{"formula": "Au3 Ir6 Mg4 Sc1 V2", "sg": "P63/mmc, no. 194", "xc": "ML-r2SCAN", "magnetic moment [μB/atom]": 0.000}